Approximate values: calculated results with some random noise added.

Note that the approximate r2SCAN lowest energy found at a separation of 4.56 Å relative to the nearest-neighbor pair (charge state 0) for the (Hf_Zr–Hf_Zr) defect complex in monoclinic zirconium oxide is 0.15 eV.
The lowest energy found at a separation of 4.98 Å relative to the nearest-neighbor pair (charge state 0) for the (Ca_Hf–V_O) defect complex in baddeleyite-type hafnium dioxide, according to approximate r2SCAN, is about 1.13 eV.
In approximate r2SCAN, the lowest energy found at a separation of 5.36 Å relative to the nearest-neighbor pair (charge state +4) associated with the (V_O–V_O) defect complex in rhombohedral perovskite lanthanum aluminum oxide is about 0.2 eV.
The approximate r2SCAN number for the lowest energy found at a separation of 5.87 Å relative to the nearest-neighbor pair (charge state -2) of the (Si_In–V_In) defect complex in CuAu-I ordered In0.5Ga0.5As (an ordered alloy) is -0.04 eV.
Question: For the (Mg_Zr–V_O) defect complex in monoclinic zirconium oxide (#14), what is the lowest energy found at a separation of 3.75 Å relative to the nearest-neighbor pair (charge state 0) in approximate r2SCAN? Answer: 0.9 eV.
As for the (C_O–F_O) defect complex in ferroelectric orthorhombic hafnium dioxide, the lowest energy found at a separation of 3.91 Å relative to the nearest-neighbor pair (charge state -1) with approximate r2SCAN comes out at 0.37 eV.
In approximate r2SCAN, the lowest energy found at a separation of 3.83 Å relative to the nearest-neighbor pair (charge state 0) associated with the (F_O–Li_Be) defect complex in wurtzite beryllia is about 0.59 eV.
For the lowest energy found at a separation of 4.94 Å relative to the nearest-neighbor pair (charge state -2) of C on O's site next to Hf on Zr's site in monoclinic ZrO2 (P21/c), approximate r2SCAN yields about -0.08 eV.
The predicted lowest energy found at a separation of 4.01 Å relative to the nearest-neighbor pair (charge state 0) for Si on Ge's site next to Si on Ge's site in diamond-cubic Ge (Fd-3m), using approximate r2SCAN, is about -0.19 eV.
